A fitted model's guesses for real and hypothetical materials (not simulated directly):

| Crystal | Space group | Theory | Mean electron mass [m_e] |
|---|---|---|---|
| Li5TlO4 | Pbca | ML-DFT-r2SCAN | 0.53 |
| CaPtSn₂O₆ | No. 65 | ML-DFT-r2SCAN | 0.39 |
| Cu₂MgZrO₄ | No. 10 | ML-DFT-r2SCAN | 0.85 |
| Li₃SBr | No. 63 | ML-DFT-r2SCAN | 0.46 |
| Na₂Ni₃O₇ | No. 176 | ML-r²SCAN+U | 2.58 |
| Hg₂BeSiTeS₃ | No. 8 | ML-DFT-r2SCAN | 0.242 |
| RuPtS4 | C2/m | ML-r²SCAN+rVV10 | 0.81 |
| BaLuCuSe₂S | No. 63 | ML-DFT-r2SCAN | 0.51 |
| Sr8La2Nd2CuW3O24 | Cmm2 | ML-DFT-r2SCAN | 4.0 |
| Sr₁₀Mg₂Hg₃Sb₆As₄ | No. 2 | ML-r²SCAN+rVV10 | 0.47 |
| ZrNbO₄Cl | No. 165 | ML-DFT-r2SCAN | 1.17 |
| MnAlZrO₅ | No. 2 | ML-r²SCAN+U | 3.3 |
| Cs₄AtBr₃ | No. 65 | ML-r²SCAN+rVV10 | 0.37 |
| Zr₄O₇ | No. 2 | ML-r²SCAN+U | 2.22 |
| C7H8S | P21/c | ML-r²SCAN+rVV10 | 3.3 |
| Sr₃O₂(SO₄) | No. 11 | ML-DFT-r2SCAN | 0.57 |
| AlC3NH8Cl2 | P-1 | ML-r²SCAN+rVV10 | 0.98 |
| LiAc₂MoO₆ | No. 14 | ML-DFT-r2SCAN | 3.3 |
| SrV₅S₈ | No. 8 | ML-DFT-r2SCAN | 4.8 |
| KHgCl₄ | No. 15 | ML-DFT-r2SCAN | 10.0 |
| Rb2SnAs2O6 | C2 | ML-DFT-r2SCAN | 0.85 |
| LuBi₃O₄Cl₄ | No. 123 | ML-r²SCAN+rVV10 | 0.35 |
| Tl₃CeBi₂Se₆ | No. 12 | ML-r²SCAN+rVV10 | 0.29 |
| Ra2OBr3 | C2/m | ML-r²SCAN+rVV10 | 2.37 |
| LiInHo4S8 | F-43m | ML-DFT-r2SCAN | 0.31 |
| C₅H₄Cl₂N₂O | No. 33 | ML-r²SCAN+rVV10 | 5.5 |
| Cs₃SmSb₂ | No. 72 | ML-r²SCAN+rVV10 | 0.56 |
| LaAgSn2S4 | P2/m | ML-r²SCAN+rVV10 | 0.42 |
| K4GeW4O16 | I41/a | ML-DFT-r2SCAN | 7.6 |
| Bi₂I₄O₁₃ | No. 19 | ML-DFT-r2SCAN | 1.93 |
| C₈H₉Cl₂NO₄ | No. 2 | ML-r²SCAN+rVV10 | 6.9 |
| CaGa2CO6 | C2/c | ML-DFT-r2SCAN | 0.51 |